crystal  symmetry  case  method  result
TiNi  Pmma, orthorhombic  pair of Ni_Ti and Ti_Ni antisite defects, charge: 0  ML-r2SCAN  antisite pair formation energy (nearby sites) 1.36 eV
C40H26Cl2  C2, monoclinic  -  ML-r²SCAN+rVV10  effective hole mass 7.4 mₑ